These calculated values have been blurred a little, so none is exact

4H-SiC (P63mc), nearest-neighbor pair of a H atom at an interstitial site and O on the C site
functional: approximate HSE06
binding energy (positive if they attract) (Fermi level at the conduction band's bottom): 0.11 eV

HfZrO4 (Pc), nearest-neighbor pair of substitutional Y on the Zr sublattice and W in place of one Hf atom, an ordered alloy
functional: approximate HSE06
0/-1 transition level relative to the CBM (downward): 2.28 eV

wurtzite GaN (P63mc), substitutional Si on the Ga site next to substitutional Si on the Ga site
functional: approximate HSE06
energy released by the reaction Si_Ga(+1) + Si_Ga(+1) → Si_Ga–Si_Ga(+2): -0.92 eV

β-Ga2O3, Li_Ga-S_O pair
functional: approximate HSE06
remark: Li_Ga–S_O(+4) has rearranged away from the named sites; S_O(+4) may not be converged; the host may rearrange around S_O(+4)
binding energy (positive if they attract) (Li_Ga(0) + S_O(+4) → Li_Ga–S_O(+4)): 6.1 eV